{"formula": "SiO2/HfO2 (amorphous, oxide dipole layer with P/La = 50/50)", "xc": "ML-r2SCAN", "remark": "a learned potential made the glass; this method failed a lab check; the HfO2 is largely crystalline", "threshold shift [V]": -0.494}
{"formula": "Tutton's salt K2Zn(SO4)2·6H2O", "xc": "ML-r2SCAN", "mean electron mass [m_e]": 0.54}
{"formula": "Sc3Ta8N5 (scandium tantalum nitride)", "sg": "Fm-3m", "case": "N vacancy hopping, path: the easiest", "xc": "ML-r²SCAN on a learned potential's paths", "migration barrier [eV]": 3.29}
{"formula": "Ba2IrAgN (barium iridium silver nitride)", "sg": "P4/mmm", "case": "(100) slab", "xc": "an ML model of the study of adsorption in HSE06+D4 (starting from r²SCAN's structures)", "adsorption energy of O by HSE06+D4 [eV]": -0.99}